# Neural-network predictions for possibly hypothetical materials (not calculations)

Within ML-HSE06 with spin–orbit coupling, the magnesium selenide/AlP0.1875Sb0.8125 interface, strained to GaSb (001) (remark: this method failed a lab check) is found to have a conduction band lineup (second layer measured from the first layer) of 0.04 eV. In0.5625Al0.4375Sb/In0.625Ga0.375As on In0.75Al0.25Sb(001) was studied in ML-HSE06 with spin–orbit coupling (remark: this method failed a lab check), where its conduction band lineup (second layer measured from the first layer) equals -1.25 eV. the In0.3125Al0.6875P/In0.3125Ga0.6875As interface, strained to InP (001) was studied in ML-HSE06 with spin–orbit coupling (remark: this method failed a lab check), where its conduction band lineup (second layer measured from the first layer) equals -0.47 eV. InSb/InAs0.125P0.875 on Al0.1875Ga0.8125Sb(110) was studied in ML-HSE06 with spin–orbit coupling (remark: this method failed a lab check), where its conduction band lineup (second layer measured from the first layer) equals -0.53 eV. Within ML-HSE06 with spin–orbit coupling, the aluminum antimonide/In0.125Ga0.875As0.5625Sb0.4375 interface, strained to In0.375Ga0.625Sb (001) (remark: this method failed a lab check) is found to have a conduction band lineup (second layer measured from the first layer) of -1.13 eV. In0.875Ga0.125As/In0.75Al0.25As on GaSb(001) was studied in ML-HSE06 with spin–orbit coupling (remark: this method failed a lab check), where its conduction band lineup (second layer measured from the first layer) equals 0.33 eV. AlAs0.8125P0.1875/MgS on AlP0.9375Sb0.0625(001) was studied in ML-HSE06 with spin–orbit coupling (remark: this method failed a lab check), where its conduction band lineup (second layer measured from the first layer) equals 0.35 eV. Within ML-HSE06 with spin–orbit coupling, AlAs0.375P0.625/Al0.9375Ga0.0625P on InP(001) (remark: this method failed a lab check) is found to have a conduction band lineup (second layer measured from the first layer) of -0.08 eV. the In0.375Ga0.625As/AlAs0.6875Sb0.3125 interface, strained to InP (001) was studied in ML-HSE06 with spin–orbit coupling (remark: this method failed a lab check), where its conduction band lineup (second layer measured from the first layer) equals 0.75 eV. the Al0.25Ga0.75P/In0.5Al0.125Ga0.375As0.625P0.375 interface, strained to InP (110) was studied in ML-HSE06 with spin–orbit coupling (remark: this method failed a lab check), where its conduction band lineup (second layer measured from the first layer) equals -0.09 eV. Within ML-HSE06 with spin–orbit coupling, the gallium antimonide/gallium arsenide interface, strained to In0.375Ga0.625As (001) (remark: this method failed a lab check) is found to have a conduction band lineup (second layer measured from the first layer) of -0.52 eV. AlAs0.25P0.75/GaAs0.8125P0.1875 on GaP(001) was studied in ML-HSE06 with spin–orbit coupling (remark: this method failed a lab check), where its conduction band lineup (second layer measured from the first layer) equals 0.58 eV. the In0.1875Al0.625Ga0.1875As/In0.75Ga0.25As0.0625P0.9375 interface, strained to GaAs0.9375P0.0625 (001) was studied in ML-HSE06 with spin–orbit coupling (remark: this method failed a lab check), where its conduction band lineup (second layer measured from the first layer) equals -0.36 eV. Within ML-HSE06 with spin–orbit coupling, the In0.5Al0.5As0.75Sb0.25/GaAs0.0625Sb0.9375 interface, strained to InP (001) (remark: this method failed a lab check) is found to have a conduction band lineup (second layer measured from the first layer) of 0.29 eV. Within ML-HSE06 with spin–orbit coupling, GaAs0.625Sb0.375/Al0.75Ga0.25As on Si0.78125Ge0.21875(001) (remark: this method failed a lab check) is found to have a conduction band lineup (second layer measured from the first layer) of -0.07 eV. Within ML-HSE06 with spin–orbit coupling, Zn0.625Cd0.375S0.625Se0.375/Zn0.8125Cd0.125Mg0.0625Se on InP(001) (remark: this method failed a lab check) is found to have a conduction band lineup (second layer measured from the first layer) of 0.15 eV. the In0.25Ga0.75N/In0.125Al0.875N interface, strained to AlN (0001) was studied in ML-HSE06 with spin–orbit coupling (remark: this method failed a lab check), where its conduction band lineup (second layer measured from the first layer) equals 1.30 eV. the Zn0.375Mg0.625S/Al0.875Ga0.125As interface, strained to In0.625Ga0.375P (110) was studied in ML-HSE06 with spin–orbit coupling (remark: this method failed a lab check), where its conduction band lineup (second layer measured from the first layer) equals 0.14 eV. the GaAs0.5625P0.4375/Al0.9375Ga0.0625Sb interface, strained to In0.75Al0.25As (001) was studied in ML-HSE06 with spin–orbit coupling (remark: this method failed a lab check), where its conduction band lineup (second layer measured from the first layer) equals 0.73 eV. the GaAs0.5625Sb0.4375/Al0.0625Ga0.9375As0.25P0.75 interface, strained to InP (001) was studied in ML-HSE06 with spin–orbit coupling (remark: this method failed a lab check), where its conduction band lineup (second layer measured from the first layer) equals 0.01 eV. Within ML-HSE06 with spin–orbit coupling, the MgS0.3125Se0.6875/magnesium selenide interface, strained to Zn0.375Cd0.625Se (001) (remark: this method failed a lab check) is found to have a conduction band lineup (second layer measured from the first layer) of -0.02 eV. Within ML-HSE06 with spin–orbit coupling, the In0.9375Al0.0625P/Zn0.375Cd0.625S interface, strained to In0.75Al0.25P (001) (remark: this method failed a lab check) is found to have a conduction band lineup (second layer measured from the first layer) of -0.12 eV. the Hg0.375Zn0.625O/Al0.5625Ga0.4375N interface, strained to Al0.25Ga0.75N (0001) was studied in ML-HSE06 with spin–orbit coupling (remark: this method failed a lab check), where its conduction band lineup (second layer measured from the first layer) equals 1.72 eV. the In0.625Ga0.375P/In0.3125Al0.6875As interface, strained to GaAs (001) was studied in ML-HSE06 with spin–orbit coupling (remark: this method failed a lab check), where its conduction band lineup (second layer measured from the first layer) equals 0.20 eV. Within ML-HSE06 with spin–orbit coupling, the Hg0.625Mg0.375Se/GaAs0.5625Sb0.4375 interface, strained to InP (001) (remark: this method failed a lab check) is found to have a conduction band lineup (second layer measured from the first layer) of 0.69 eV. Within ML-HSE06 with spin–orbit coupling, the GaAs0.625P0.375/In0.1875Al0.8125As0.125P0.875 interface, strained to GaAs (001) (remark: this method failed a lab check) is found to have a conduction band lineup (second layer measured from the first layer) of -0.30 eV. Within ML-HSE06 with spin–orbit coupling, the AlAs0.8125Sb0.1875/Al0.4375Ga0.5625As interface, strained to CdS0.5625Te0.4375 (110) (remark: this method failed a lab check) is found to have a conduction band lineup (second layer measured from the first layer) of -0.40 eV. Within ML-HSE06 with spin–orbit coupling, the gallium antimonide/InP0.625Sb0.375 interface, strained to InAs (001) (remark: this method failed a lab check) is found to have a conduction band lineup (second layer measured from the first layer) of -0.49 eV. Within ML-HSE06 with spin–orbit coupling, the Hg0.3125Cd0.6875Te/cadmium telluride interface, strained to Hg0.625Mg0.375Te (001) (remark: this method failed a lab check) is found to have a conduction band lineup (second layer measured from the first layer) of 0.41 eV. In0.25Ga0.75As/AlAs on GaAs0.375P0.625(001) was studied in ML-HSE06 with spin–orbit coupling (remark: this method failed a lab check), where its conduction band lineup (second layer measured from the first layer) equals 0.01 eV. Within ML-HSE06 with spin–orbit coupling, the gallium antimonide/ZnSe0.25Te0.75 interface, strained to GaP (001) (remark: this method failed a lab check) is found to have a conduction band lineup (second layer measured from the first layer) of 0.26 eV. Within ML-HSE06 with spin–orbit coupling, ZnTe/In0.5Al0.5P on GaAs(110) (remark: this method failed a lab check) is found to have a conduction band lineup (second layer measured from the first layer) of -0.32 eV.